Properties predicted by machine learning for materials that may not exist.

| crystal | symmetry | case | method | remark | result |
|---|---|---|---|---|---|
| orthorhombic PbS₂O₃ | Pbca | - | ML-evGW0 | - | estimated band gap 5.39 eV |
| orthorhombic intermetallic Y₄Ga₇Ni₄Pt | Cmmm | - | ML-r2SCAN meta-GGA | - | plasma frequency 3.74 eV |
| a-MgO-Al₂O₃-B₂O₃-SiO₂ (molar ratio 62:19:7.6:11.4) | - | - | ML-r2SCAN+rVV10 | a learned potential made the glass | density 2.88 g/cm³ |
| Ni(111)/TiC(001) interface | - | - | ML-r2SCAN+rVV10 | this method failed a lab check | work of separation 3.44 J/m² |
| monoclinic rubidium manganese protactinium sulfide Rb₃Mn₂PaS₆ | C2/m | - | ML-r2SCAN+rVV10 | - | hole mass 3.5 m_e |
| ZrZn2Au | P4/mmm | (111) surface | ML-RPBE | - | adsorption energy of H by RPBE -0.31 eV |
| triclinic RbMn(SeO₄)₂ | P-1 | - | ML-r2SCAN meta-GGA | - | hole mass 9.8 m_e |
| Sr4Bi2Te | P-6 | - | ML-r2SCAN meta-GGA | - | formation energy -1.39 eV per atom |
| tetragonal Ni₃P(100)/orthorhombic PtF₄(010) | - | - | ML-r2SCAN+rVV10 | this method failed a lab check | work of separation 2.13 J/m² |
| Zr3Co4Ga2 | C2/m | - | ML-r2SCAN meta-GGA | - | shear modulus 55 GPa |
| Ca2B5O9Cl·H2O | Cc | - | ML-r2SCAN meta-GGA | without LO-TO splitting | highest zone-center phonon frequency 3678 cm⁻¹ |
| amorphous Bi68Ca32 oxide | - | - | ML-r2SCAN with HSE06's shift | a learned potential made the glass; this method failed a lab check | estimated Tauc gap 3.03 eV |
| Y3Cd on amorphous HfO2 | - | - | ML-r2SCAN meta-GGA | a learned potential made the glass | unrelaxed work of separation 3.64 J/m² |
| Ti₃Ga/c-BN(110) interface | - | - | ML-r2SCAN with HSE06 band edges | this method failed a lab check | electron barrier 3.33 eV |
| monoclinic zirconium titanium oxide ZrTi₂O₆ | C2/m | - | ML-HSE06 hybrid DFT | - | electronic permittivity 4.77 |
| trigonal Hf₄Ta₃NbZn₁₂Mo₆ | P-3m1 | (10-10) face | an ML model of the study of adsorption in HSE06+D4 (starting from r2SCAN's structures) | - | adsorption energy of H by HSE06+D4 -1.26 eV |
| tetragonal barium manganese sulfide Ba₃MnS₅ | I4/mcm | point defect Cr_{Mn} | ML-r2SCAN+rVV10 with HSE06 band edges | further charges may be stable | transition level above valence band (0/-1) 0.90 eV |
| RbCeCuSe3 | Cmcm | temperature: 300 | ML-r2SCAN+rVV10 | - | mean lattice thermal conductivity with one isotope of each element at 300 K by the Boltzmann equation in r2SCAN 1.86 W/(m K) |
| a-GeO₂-La₂O₃-SnO₂-In₂O₃ (molar ratio 42.6:16.1:28.4:12.9) | - | - | ML-r2SCAN+rVV10 | a learned potential made the glass | Young's modulus 90 GPa |
| amorphous Si50Al41Sc9 oxide | - | - | ML-HSE06 hybrid DFT | a learned potential made the glass | estimated gap with tail states 5.64 eV |
| trigonal Sc₂CF₂ | P-3m1 | point defect Co_{Sc} | ML-HSE06 hybrid DFT | further charges may be stable | transition level above valence band (+1/0) 0.22 eV |
| monoclinic lanthanum iridium bromide LaIrBr | Pm | - | ML-DFT (PBEsol) | - | formation energy -1.16 eV per atom |
| orthorhombic intermetallic Ni₃Ag₅ | Cmmm | - | ML-r2SCAN meta-GGA | - | estimated band gap 0.00 eV |
| hexagonal intermetallic Zr₅Sn₃ | P6₃/mcm | (0001) face | ML-r2SCAN+rVV10 | - | work function 3.40 eV |